Rough figures, taken from calculations and perturbed at random

Calculations on interstitial Sn atoms, q = +4 in θ-Al2O3 with approximate HSE06 (remark: r2SCAN's barrier changed by +0.51 eV from the smaller supercell to the larger, so it may not be converged in the cell's size; In r2SCAN a form with the displaced host atom further from the guest, or the host further rearranged, lies up to 0.4 eV below the lowest compact form; The r2SCAN search in 100 sites also met a path whose top is at only about 1.6 eV) yield a migration energy (along [0 0 1]) of 2.37 eV.

Calculations on Ti interstitial, q = +2 in Y2O3 (bixbyite, unpaired electrons: 2) with approximate r2SCAN yield an activation energy for migration (in all three dimensions) of 2.13 eV.

Calculations on the +3 state of Fe on interstitial sites in β-Ga2O3 (unpaired electrons: 5) with approximate r2SCAN yield a diffusion barrier (along [0 1 0]) of 0.85 eV.

Calculations on Sc_Ca–V_Ca pair with charge -1 in CaF2 (fluorite-type) with approximate r2SCAN yield a migration barrier (in all three dimensions) of 1.97 eV.